Estimated by a model fitted to DFT

{"formula": "bixbyite In2O3", "case": "tin-iron pair (Sn_In–Fe_In)", "xc": "ML-predicted HSE", "remark": "shallow levels aren't counted", "donor ionization energy (+1/0) [eV]": 0.5}
{"formula": "monoclinic Ga2O3", "case": "nickel-lithium pair (Ni_i–Li_i)", "xc": "ML-HSE", "binding energy (Li_i⁺¹ + Ni_i⁰ → (Li_i-Ni_i)⁺¹, positive means attraction) [eV]": 0.19}
{"formula": "θ-Al2O3", "case": "diffusion of the Ta_Al-Vac_Al complex, -1 charge state", "xc": "surrogate r²SCAN", "migration barrier [eV]": 2.83}
{"formula": "GaAs", "case": "indium-barium pair (In_Ga–Ba_Ga)", "xc": "ML-HSE", "binding energy (Ba_Ga⁺¹ + In_Ga⁰ → (Ba_Ga-In_Ga)⁺¹, positive means attraction) [eV]": 0.06}
{"formula": "AlN", "case": "iron-calcium pair (Fe_Al–Ca_Al)", "xc": "ML-HSE", "binding energy (neutral pair from neutral constituents, positive means attraction) [eV]": 0.44}
{"formula": "4H-SiC", "sg": "P63mc", "case": "B on C's site next to interstitial F", "xc": "estimated HSE", "binding energy (B_C⁻¹ + F_i⁺¹ → (B_C-F_i)⁰, positive means attraction) [eV]": 1.9}
{"formula": "α-BeO", "case": "hydrogen-tungsten pair (H_i–W_Be)", "xc": "surrogate HSE", "remark": "shallow levels aren't counted", "acceptor ionization energy (0/−1) [eV]": 7.08}
{"formula": "monoclinic ZrO2", "sg": "P21/c", "case": "Hf on Zr's site next to interstitial vanadium (V, which isn't a vacancy)", "xc": "ML-HSE", "binding energy (Hf_Zr⁰ + vanadium_i⁻¹ → (Hf_Zr-vanadium_i)⁻¹, positive means attraction) [eV]": 0.1}
{"formula": "WSe2", "sg": "P63/mmc", "case": "Sb migration by the interstitial mechanism, bulk 2H, charge -1", "xc": "ML-HSE", "migration barrier [eV]": 1.11}
{"formula": "cuprite (Cu2O)", "case": "fluorine-beryllium pair (F_i–Be_i)", "xc": "ML-HSE", "binding energy (Be_i⁺¹ + F_i⁻¹ → (Be_i-F_i)⁰, positive means attraction) [eV]": 1.09}
{"formula": "GaN", "case": "iron-chlorine pair (Fe_Ga–Cl_N)", "xc": "surrogate HSE", "binding energy (Cl_N⁺² + Fe_Ga⁻¹ → (Cl_N-Fe_Ga)⁺¹, positive means attraction) [eV]": 1.66}
{"formula": "fluorite-type CoSi2", "case": "diffusion of the Ga_Si-Vac_Si complex", "xc": "ML-estimated r²SCAN", "migration barrier [eV]": 1.94}